Crystal & Space group & Theory & σ$_{abs}$/V for a small spherical nanoparticle in water at λ = 700–1350 nm [μm²/μm³] \\
\hline
Ba$_6$Al$_3$Bi$_2$Ru$_3$Rh & I-4m2, #119 & ML-r2SCAN & 6.36 \\